Predictions of a model fitted to DFT for possibly hypothetical materials (not calculations)

[ML-DFT (r2SCAN)] Ni₂₁SnB₂₀ (space group Pm3̄m, No. 221): 11 component of the elastic stiffness tensor in Voigt notation = 385 GPa
[ML-r²SCAN with HSE06 band edges] CaBi₂HfO₆ (space group R3, No. 146), Tb_Ca, at the defect's most favorable μ limit (remark: further charges may be stable): ΔEf(q = 0) with the Fermi energy at the VBM = 1.39 eV
[ML-r²SCAN+rVV10 shifted to the HSE06 gap] CeSbCl₆ (space group C2/m, No. 12): long-wavelength birefringence = 0.096
[ML-r²SCAN+rVV10] NbN(101̄0) [P6̄m2] on top of Ir(111) [Fm3̄m]: CPD = -0.10 eV